# ML estimates for possibly hypothetical materials

ML-r2SCAN+rVV10 with HSE06 band edges run on monolayer SnSe2 on a CoSi2(111) electrode (remark: this method failed a lab check) finished: φBn = 0.0 eV
ML-r2SCAN+rVV10 with HSE06 band edges run on monolayer phosphorene on a Re(0001) electrode (remark: this method failed a lab check) finished: φBn = 0.5 eV